Estimates, from a fitted model

Columns: ML-estimated enthalpy of formation [eV/atom]; ML-estimated highest phonon frequency [cm⁻¹]; ML-estimated Debye temperature [K]
rubidium gadolinium hydride (RbGdH4), -0.51 1300 254
rubidium beryllium hydride (Rb4Be3H10), -0.32 1900 287
NiPt3 intermetallic, -0.05 210 284
strontium thallium chromium oxide (Sr9TlCr4O21), -2.65 880 347
MnRhBi2.91Sn0.09 intermetallic, -0.15 190 111
Ag3SBr0.15I0.85, -0.19 280 137
GeSO4, -1.54 1100 291
cesium iridium bromide (Cs2IrBr6), -1.19 230 106